crystal & symmetry & method & bulk modulus B$_0$ [GPa] \\
\hline
K1 O5 Tl3 U1 & Cm & ML-r2SCAN & 35 \\
Ca1 Os4 Sb12 & Im$\bar{3}$ & ML-r2SCAN & 103 \\
Ca1 Ge3 Mg2 Si10 & Cm & ML-r2SCAN & 74 \\
Hf3Sn2O2 & P-3m1 & ML-r2SCAN & 122 \\
NaLa(SeO4)2 & C2/m & ML-r2SCAN+rVV10 & 43 \\
Au1 La2 Pd2 Rh1 & P2$_1$ & ML-r2SCAN & 101 \\
Rh2 Sb1 Zr1 & P6$_3$/mmc & ML-r2SCAN & 178 \\
ordered NiGe$_{0.25}$Si$_{0.75}$ & Im$\bar{3}$m & ML-PBEsol & 187 \\